Machine-learning estimates, not calculations

When YbHg(100) on top of CaAgAs(10-10) is calculated with ML-estimated r²SCAN+rVV10 (remark: this method failed a lab check: work of separation), the interface separation energy is 2.2 J m-2. When Fm-3m PrN(100) on P42/mnm SnO2(100) is calculated with ML-estimated r²SCAN+rVV10, the interface separation energy is 1.2 J m-2. We ran ML-estimated r²SCAN+rVV10 on Au(100) on top of Y5Ge3(0001) and found that its interface separation energy is 3.4 J m-2.